Values estimated by a neural network for possibly hypothetical materials:

Q: What does ML-r2SCAN+rVV10 with HSE06 band edges give for the NiSi$_2$ (110)–HfS$_2$ monolayer interface (remark: this method failed a lab check)?
A: The electron Schottky barrier is 0.32 eV.